Approximate values from a learned model (not simulated directly):

ordered Zn0.2Mg0.8O (101) (space group No. 12); ML-r2SCAN+U; predicted band gap energy at the crystal face 3.52 eV
AlSi3N5 (10-1) (space group No. 4); ML-r²SCAN; predicted band gap energy at the crystal face 2.66 eV
RbNiF3 (21-31) (space group No. 185); ML-r2SCAN+U; predicted band gap energy at the crystal face 3.76 eV
Ba3SnO4 (010) (space group No. 31); ML-r2SCAN+rVV10; predicted band gap energy at the crystal face 2.12 eV
NASICON-type BaZr4(PO4)6 (10-14); ML-r²SCAN; predicted band gap energy at the crystal face 3.93 eV
Cu2MgSiS4 (space group I-42m), (110) surface; ML-r2SCAN+rVV10; predicted band gap energy at the crystal face 1.94 eV
ErNbO4 (112) (space group No. 88); ML-r²SCAN (remark: 4f levels left out); predicted band gap energy at the crystal face 4.02 eV
BiFeS3 (010) (space group No. 62); ML-r2SCAN+U; predicted band gap energy at the crystal face 0.59 eV
GaTiF5 (10-1) (space group No. 15); ML-r2SCAN+U; predicted band gap energy at the crystal face 1.97 eV
Ba2V3O8 (231) (space group No. 12); ML-r2SCAN+U; predicted band gap energy at the crystal face 0.76 eV
Sn3O4F4 (001) (space group No. 115); ML-r²SCAN; predicted band gap energy at the crystal face 2.27 eV
HgCa2O3 (10-14) (space group No. 166); ML-r²SCAN; predicted band gap energy at the crystal face 2.29 eV
BaCaO2 (space group R-3m), (10-14) surface; ML-r²SCAN; predicted band gap energy at the crystal face 2.66 eV
PbPt3O8 (space group R-3m), (0001) surface; ML-r2SCAN+rVV10; predicted band gap energy at the crystal face 0.93 eV
Li8FeO6 (011) (space group No. 2); ML-r2SCAN+U; predicted band gap energy at the crystal face 0.88 eV
weberite-type Sm3NbO7 (010) (space group No. 63); ML-r²SCAN (remark: 4f levels left out); predicted band gap energy at the crystal face 3.14 eV
Sr3SnOSe4 (101) (space group No. 71); ML-r²SCAN; predicted band gap energy at the crystal face 0.91 eV
Sr2TaN3 (10-1) (space group No. 15); ML-r²SCAN; predicted band gap energy at the crystal face 1.60 eV
YGdO3 (010) (space group No. 62); ML-r2SCAN+U; predicted band gap energy at the crystal face 2.89 eV
double perovskite LiSm2OsO6 (11-1); ML-r²SCAN (remark: 4f levels left out); predicted band gap energy at the crystal face 0.83 eV
NiGdO(PO4) (space group No. 62), (001) face; ML-r2SCAN+U; predicted band gap energy at the crystal face 3.28 eV
Sr5As4P4 (001) (space group No. 12); ML-r²SCAN; predicted band gap energy at the crystal face 1.06 eV
BeCdSi2AsN3 (20-1) (space group No. 5); ML-r²SCAN; predicted band gap energy at the crystal face 1.16 eV
Ba8Mn8O21 (101) (space group No. 6); ML-r2SCAN+U; predicted band gap energy at the crystal face 1.18 eV